Estimated by a model fitted to DFT

RuS2(100) with a ScAs(100) overlayer by estimated r2SCAN+rVV10 (remark: this method failed a lab check: work of separation) -> W_sep 1.67 J/m2
LiNbO2(0001) with a MgAl2C2(0001) overlayer by estimated r2SCAN+rVV10 -> W_sep 0.6 J/m2
monoclinic BiVO4(11-1) with an AgTcO4(101) overlayer by estimated r2SCAN+rVV10 -> W_sep 0.99 J/m2
Th2N2Te(103) with a V2MoO8(010) overlayer by estimated r2SCAN+rVV10 -> W_sep 1.73 J/m2